A fitted model's guesses for possibly hypothetical materials (not simulated directly):

Calculations on hexagonal Dy(10-11) on a monoclinic HfSe3(001) substrate with ML-r2SCAN+rVV10 with HSE06 band edges (remark: this method failed a lab check; 4f levels left out) yield an electron barrier of -0.08 eV.
With ML-r2SCAN+rVV10 with HSE06 band edges, we obtain for cubic LiZn(100) on a tetragonal SnO2(101) substrate (remark: this method failed a lab check) an electron barrier of -0.31 eV.
Calculations on Si10As50Te40 glass with ML-HSE06 (remark: a learned potential made the glass) yield a predicted gap without tail states of 1.51 eV.
With ML-r2SCAN+rVV10, we obtain for C18H14ClPtO2S (P-1) a hole mass of 9.4 m_e.